Neither calculated nor measured, every value below is a machine-learned model's estimate of what the named method would find. Some random noise has been added.

If ML-predicted HSE06 is used for a defect pair in SiGe with the Cr_Ge substitutional defect next to substitutional Co on the Ge site (remark: all defects neutral), the resulting defect-defect binding energy is 0.27 eV.
The sequential binding energy (energy with which the preformed neutral cluster holds one further neutral interstitial) for the defect in silicon made by adding one Co atom in an interstitial position to the Bi2V cluster, according to ML-predicted HSE06, is 2.3 eV.
The value we adopt for the ML-predicted HSE06 interstitial-to-cluster binding energy of the Co interstitial added to the dopant-decorated vacancy ZnV in germanium (remark: all defects neutral) is 2.9 eV.
Note that the ML-predicted HSE06 pair binding energy (energy of the isolated neutral defects minus that of the neutral pair) for Sn occupying one Si site with Cu occupying one Si site as its nearest neighbour in SiGe, ordered as zinc blende (the real alloy is random) is about 0.1 eV.
As for the nearest-neighbour configuration of one vanadium atom in place of a host Ge atom and a single W atom replacing Si in SiGe, ordered as zinc blende (the real alloy is random), the binding energy (neutral pair relative to its separate neutral parts, positive if bound) with ML-predicted HSE06 comes out at about 2.2 eV.
For one Cr atom in place of a host Si atom paired with Ti at a site normally held by Si at nearest-neighbour distance in silicon, the binding energy (cost of moving the two defects far apart, all species neutral) expected from ML-predicted HSE06 is 1.22 eV.
In ML-predicted HSE06, the binding energy associated with a complex of the In-on-Si substitution and the Nb_Si substitutional defect at nearest-neighbour separation in SiGe (F-43m) (remark: all defects neutral) is 1.2 eV.
With ML-predicted HSE06, the pairing energy (isolated neutral defects minus neutral pair, positive if bound) for one N atom in an interstitial position paired with substitutional La on the Ge site at nearest-neighbour distance in SiGe, ordered as zinc blende (the real alloy is random) is 2.7 eV.
The ML-predicted HSE06 prediction for the pair stabilization energy (energy saved by combining two neutral defects into a neutral complex) of Ca occupying one Si site in the first coordination shell of S occupying one Ge site in SiGe (F-43m) is 3.15 eV.
Q: What is the ML-predicted HSE06 defect-pair binding energy (all species neutral, positive for attraction) for SiGe with one Pd atom in an interstitial position sitting right next to S occupying one Si site? A: 1.0 eV.
In the case of an extra Ni atom between lattice sites in the first coordination shell of one Mg atom in place of a host Ge atom in germanium, the binding energy (cost of moving the two defects far apart, all species neutral) from ML-predicted HSE06 is 1.7 eV.
